EuAu1.8Ru0.2 / ML-estimated bulk modulus B / 68 GPa
La3ScC2 / ML-estimated bulk modulus B / 59 GPa
V6CoH16C4S14N4 / ML-estimated bulk modulus B / 22.9 GPa
Si1.8S2.2 / ML-estimated bulk modulus B / 20.1 GPa
LaZnNiS5 / ML-estimated bulk modulus B / 60 GPa
Ca2N6 / ML-estimated bulk modulus B / 45.9 GPa
Al7Pt9 / ML-estimated bulk modulus B / 177 GPa
Cs3Te4 / ML-estimated bulk modulus B / 10.1 GPa